# A fitted model's guesses for possibly hypothetical materials (not first-principles results)

## O-terminated diamond(100) with a Nb₃In overlayer
ML-r²SCAN with HSE06 band edges results
remark: this method failed a lab check
hole Schottky barrier: 1.99 eV

## Zn on ZnO(10-10)
ML-r²SCAN with HSE06 band edges results
remark: this method failed a lab check
hole Schottky barrier: 2.55 eV

## AlN(0001̄) with a TaPt₃ overlayer
ML-r²SCAN with HSE06 band edges results
remark: this method failed a lab check
hole Schottky barrier: 2.87 eV

## ZnO(101̄0) with an Yb₃Si₅ overlayer
ML-r²SCAN with HSE06 band edges results
remark: this method failed a lab check
hole Schottky barrier: 2.74 eV

## V2C on Si(111)
ML-r²SCAN with HSE06 band edges results
remark: this method failed a lab check
hole Schottky barrier: 0.63 eV

## diamond(100) with an YPt₃ overlayer
ML-r²SCAN with HSE06 band edges results
remark: this method failed a lab check
hole Schottky barrier: 1.00 eV

## AlSb(110) with a LaB₆ overlayer
ML-r²SCAN with HSE06 band edges results
remark: this method failed a lab check
hole Schottky barrier: 0.59 eV

## InGaP₂(110) with a CuAl₂ overlayer
ML-r²SCAN with HSE06 band edges results
remark: this method failed a lab check
hole Schottky barrier: 0.92 eV

## GaN(0001) with a Zr₂Cu overlayer
ML-r²SCAN with HSE06 band edges results
remark: this method failed a lab check
hole Schottky barrier: 2.37 eV

## Ga₂AsP(001) with a HfW₂ overlayer
ML-r²SCAN with HSE06 band edges results
remark: this method failed a lab check
hole Schottky barrier: 0.93 eV

## AlGaN₂(101̄0) with a ScNi₂Ga overlayer
ML-r²SCAN with HSE06 band edges results
remark: this method failed a lab check
hole Schottky barrier: 2.53 eV

## AlGaAs₂(110) with a RuAl overlayer
ML-r²SCAN with HSE06 band edges results
remark: this method failed a lab check
hole Schottky barrier: 0.81 eV

## AlSb(001) with a ScPd₃ overlayer
ML-r²SCAN with HSE06 band edges results
remark: this method failed a lab check
hole Schottky barrier: 0.64 eV

## Si(111) with an AuGa₂ overlayer
ML-r²SCAN with HSE06 band edges results
remark: this method failed a lab check
hole Schottky barrier: 0.36 eV

## 4H-SiC(0001̄) with an YAu overlayer
ML-r²SCAN with HSE06 band edges results
remark: this method failed a lab check
hole Schottky barrier: 1.30 eV

## IrGa on AlAs(001)
ML-r²SCAN with HSE06 band edges results
remark: this method failed a lab check
hole Schottky barrier: 1.09 eV

## Si(110) with a PtIn₂ overlayer
ML-r²SCAN with HSE06 band edges results
remark: this method failed a lab check
hole Schottky barrier: 0.39 eV

## Si(110) with an Ag₃In overlayer, with B segregated at the interface
ML-r²SCAN with HSE06 band edges results
remark: this method failed a lab check
hole Schottky barrier: 0.32 eV

## AlSb(110) with a LaS overlayer
ML-r²SCAN with HSE06 band edges results
remark: this method failed a lab check
hole Schottky barrier: 0.46 eV

## ZnTe(110) with a TaB overlayer
ML-r²SCAN with HSE06 band edges results
remark: this method failed a lab check
hole Schottky barrier: 0.99 eV

## Ge(111) with a TaAl₃ overlayer
ML-r²SCAN with HSE06 band edges results
remark: this method failed a lab check
hole Schottky barrier: 0.10 eV

## N-terminated diamond(110) with a Ta₂Si overlayer
ML-r²SCAN with HSE06 band edges results
remark: this method failed a lab check
hole Schottky barrier: 2.67 eV

## ZrVSi on GaN(10-10)
ML-r²SCAN with HSE06 band edges results
remark: this method failed a lab check
hole Schottky barrier: 2.31 eV

## diamond(110) with a Mo₃Si overlayer
ML-r²SCAN with HSE06 band edges results
remark: this method failed a lab check
hole Schottky barrier: 0.96 eV

## In₂AsP(110) with a PdSn overlayer
ML-r²SCAN with HSE06 band edges results
remark: this method failed a lab check
hole Schottky barrier: 0.71 eV

## C49-TiSi2 on ZnO(10-10)
ML-r²SCAN with HSE06 band edges results
remark: this method failed a lab check
hole Schottky barrier: 2.76 eV

## Ge(100) with an AuZn overlayer
ML-r²SCAN with HSE06 band edges results
remark: this method failed a lab check
hole Schottky barrier: -0.04 eV

## Fe2As on Si(111)
ML-r²SCAN with HSE06 band edges results
remark: this method failed a lab check
hole Schottky barrier: 0.66 eV

## Ge(110) with an Y₂C overlayer
ML-r²SCAN with HSE06 band edges results
remark: this method failed a lab check
hole Schottky barrier: 0.14 eV

## O-terminated diamond(100) with a WC overlayer
ML-r²SCAN with HSE06 band edges results
remark: this method failed a lab check
hole Schottky barrier: 2.20 eV

## ZrNi2Ga on diamond(111)
ML-r²SCAN with HSE06 band edges results
remark: this method failed a lab check
hole Schottky barrier: 1.23 eV

## Cd₂SeTe(001) with a NbPd₃ overlayer
ML-r²SCAN with HSE06 band edges results
remark: this method failed a lab check
hole Schottky barrier: 0.90 eV